Estimates, from a fitted model

# ML-estimated atomic volume Ω [Å³]; ML-estimated incompressibility [GPa]; ML-estimated coefficient of thermal conductivity [W/m·K]; ML-estimated linear coefficient of thermal expansion [ppm/°C]; ML-estimated point of fusion [K]
NaBaBi5O9, 17.55, 44.0, 0.89, 17.0, 1160
MgV2ZnO7 (P21/c), 12.57, 74, 2.33, 7.3, 1233
ErAlWO6, 11.29, 181, 3.33, 6.6, 1868
Cd2P8Se3Br2, 23.9, 31.7, 1.32, 13.3, 903
AsH3C5Cl2O, 14.52, 9.2, 1.89, 29.1, 451
NdFe3B4S12, 17.62, 61, 2.26, 11.5, 1229
Li3B6H12ClO4, 9.72, 19.1, 1.81, 28.9, 525
SiH3Br (P21/c, No. 14), 17.14, 7.6, 2.30, 31.0, 239
Fe3GeC, 10.74, 193, 8.2, 10.6, 1416
Tm4Cr3Fe5O18, 11.05, 174, 4.34, 8.1, 1963
C7HCrCl2LiO5 (P-1), 15.15, 18.6, 2.55, 20.2, 752
ZnH10C4Br2N6O4, 11.74, 13.6, 1.18, 27.0, 492
RbSr2F5, 18.72, 47.0, 2.01, 22.5, 1411
H6Al2Te3Se12, 22.1, 18.0, 1.05, 21.6, 577
Pd6W, 14.57, 217, 23.9, 10.4, 1622
KAs4S6Cl (P6/mmm, No. 191), 24.8, 18.2, 1.16, 24.9, 696
Zn3In2P4O16, 12.20, 86, 2.85, 6.3, 1483
CuGaBO4, 9.69, 161, 6.1, 5.8, 1471
Eu3AlBi2, 33.2, 36.8, 1.23, 17.5, 1429
Mn3BeZn3As5, 18.50, 61, 3.97, 12.4, 1303
Tb2Os3Si5, 16.14, 180, 8.6, 8.9, 2144
Na4SrSi3O9, 13.36, 64, 1.69, 13.9, 1411
Ag7Te2Ni2, 18.04, 83, 14.0, 18.6, 1051
RbSn2Nb3O12, 15.07, 88, 2.43, 6.2, 1676
Na6YbB3O9, 11.89, 69, 3.02, 14.9, 1399
Ba3Mo2WO9, 13.40, 171, 16.2, 9.1, 1920
Sr2AlFeO5, 13.11, 128, 5.0, 10.8, 1860
Ca2Rh0.1Nb1.9O6F, 12.84, 130, 1.75, 10.0, 1748
SrGe2H8Zr8, 14.14, 97, 11.7, 10.4, 1596
P2S7TlY, 24.0, 26.0, 0.93, 15.0, 1041
Li2Eu1.76K0.24Nb3O10, 12.40, 127, 1.97, 11.2, 1643
Sr2GdWO6, 14.18, 134, 1.92, 8.9, 2259